Machine-learning estimates, not calculations

crystal & symmetry & system & theory & remark & result \\
\hline
rhombohedral LaAlO3 & R-3c & Cd on Al's site next to Cd on Al's site & ML-HSE06 & - & binding energy of the complex (Cd_Al′ + Cd_Al′ -> (Cd_Al–Cd_Al)′′, isolated defects minus complex) -0.15 eV \\
Al2O3 & C2/m & Cd migration by the vacancy mechanism, θ-phase, on Al's site, paired with a vacancy of Al, charge -4 & ML-estimated r2SCAN & - & migration barrier 2.4 eV \\
BN & F-43m & Cu on B's site next to Sc on B's site & estimated HSE06 & shallow levels aren't counted & acceptor ionization energy (0/−) 1.53 eV \\
polar orthorhombic hafnia & No. 29 & N_O-K_i & ML-predicted HSE06 & - & binding energy of the complex (N_O′ + K_i′ -> (N_O–K_i)′′, isolated defects minus complex) 0.12 eV \\
monoclinic HZO & No. 7 & C_Hf-Ti_Hf, ordered alloy structure & estimated HSE06 & - & binding energy of the complex (C_Hf^••• + Ti_Hf^× -> (C_Hf–Ti_Hf)^•••, isolated defects minus complex) 0.61 eV \\
beta-gallium(III) oxide & No. 12 & Mo_Ga-O_i & ML-HSE06 & - & binding energy of the complex (Fermi level at the host's own trapped hole's level, isolated defects minus complex) -1.15 eV \\
zinc-blende ZnS & No. 216 & Y_Zn-Mn_i & surrogate HSE06 & - & binding energy of the complex (neutral defects, isolated defects minus complex) 1.01 eV \\
hafnon (hafnium orthosilicate) & - & Cu_i-H_i & estimated HSE06 & - & binding energy of the complex (neutral defects, isolated defects minus complex) 3.94 eV \\
Si2N2O & Cmc21 & vacancy of Si next to interstitial Co & ML-estimated HSE06 & - & binding energy of the complex (Va_Si′ + Co_i^• -> (Va_Si–Co_i)^×, isolated defects minus complex) 4.09 eV \\
ceria (cerium dioxide) & Fm-3m, no. 225 & Ag substitutional on Ce adjacent to a Hf substitutional on Ce & ML-predicted HSE06 & shallow levels aren't counted & transition level ε(+/0) measured from the VBM 0.74 eV \\
4H-SiC & P63mc & Al on Si's site next to Cr on Si's site & ML-predicted HSE06 & - & binding energy of the complex (neutral defects, isolated defects minus complex) 0.87 eV \\
2H-molybdenum disulphide & - & Ge_Mo-Ti_Mo & ML-estimated HSE06 & - & binding energy of the complex (Ge_Mo′ + Ti_Mo′ -> (Ge_Mo–Ti_Mo)′′, isolated defects minus complex) -0.08 eV \\
wurtzite AlN & P63mc & Li on Al's site next to interstitial Na & ML-predicted HSE06 & shallow levels aren't counted & transition level ε(+/0) measured from the VBM 0.56 eV \\
Sc2O3 & Ia-3 & Y migration by the interstitial mechanism, bixbyite, charge +3 & ML-r2SCAN & - & migration barrier 2.15 eV \\
cubic calcium fluoride & No. 225 & Li_i-N_i & surrogate HSE06 & - & binding energy of the complex (Li_i^• + N_i^• -> (Li_i–N_i)^••, isolated defects minus complex) -0.23 eV \\
diamond cubic silicon & No. 227 & Cu_i-O_i & ML-HSE06 & - & binding energy of the complex (Fermi energy at the conduction band edge, isolated defects minus complex) 0.24 eV \\
zinc-blende ZnSe & - & Ru interstitial migration, q = +1 & ML-predicted r2SCAN & - & migration barrier 0.62 eV \\
wurtzite zinc(II) oxide & - & complex formed by a substitutional Nb impurity at the Zn site and vanadium at an interstitial site & ML-predicted HSE06 & shallow levels aren't counted & transition level ε(5+/4+) measured from the VBM 0.83 eV \\
zinc-blende gallium antimonide & - & As_Ga-N_Sb & ML-HSE06 & - & binding energy of the complex (neutral defects, isolated defects minus complex) 0.66 eV \\
diamond-cubic germanium & - & Ga_Ge-Ni_Ge & ML-estimated HSE06 & - & binding energy of the complex (Ga_Ge′ + Ni_Ge^× -> (Ga_Ge–Ni_Ge)′, isolated defects minus complex) 0.17 eV \\
cubic carbon & No. 227 & P_C-Cl_i & ML-estimated HSE06 & - & binding energy of the complex (P_C^• + Cl_i′ -> (P_C–Cl_i)^×, isolated defects minus complex) 1.62 eV \\
La2O3 & P-3m1 & Nb migration by the interstitial mechanism, hexagonal, charge +2 & estimated r2SCAN & - & migration barrier 1.8 eV \\
2H-tungsten diselenide & No. 194 & Sr_W-Va_W & estimated HSE06 & - & binding energy of the complex (Fermi energy at the conduction band edge, isolated defects minus complex) 0.5 eV \\
rutile stannic oxide & No. 136 & C_O-Mn_i & ML-estimated HSE06 & - & binding energy of the complex (C_O^•• + Mn_i^••• -> (C_O–Mn_i)^•••••, isolated defects minus complex) -0.65 eV \\
wurtzite BeO & P63mc & Cd on Be's site next to interstitial C & estimated HSE06 & shallow levels aren't counted & transition level ε(4+/2+) measured down from the CBM 8.02 eV \\
anatase titania & - & Ta interstitial migration, q = +2 & estimated r2SCAN & - & migration barrier 1.54 eV \\
rock-salt magnesia & - & Al_Mg-C_O & surrogate HSE06 & shallow levels aren't counted & transition level ε(5+/3+) measured from the VBM 1.28 eV \\
rhombohedral yttrium oxyfluoride & - & Va_Y-mediated Ti_Y diffusion, q = -2 & estimated r2SCAN & - & migration barrier 3.14 eV \\
fcc platinum & - & Va_Pt-mediated Cr_Pt diffusion & surrogate r2SCAN & - & migration barrier 1.25 eV \\
m-zirconium dioxide & - & Nb_Zr-Cu_i & estimated HSE06 & shallow levels aren't counted & transition level ε(0/2−) measured from the VBM 4.87 eV \\
alpha-stannous oxide & No. 129 & C_O-K_i & ML-predicted HSE06 & - & binding energy of the complex (neutral defects, isolated defects minus complex) 0.29 eV \\
GaP & F-43m & Si migration by the vacancy mechanism, zinc-blende, on P's site, paired with a vacancy of P, charge 0 & ML-estimated r2SCAN & - & migration barrier 2.72 eV \\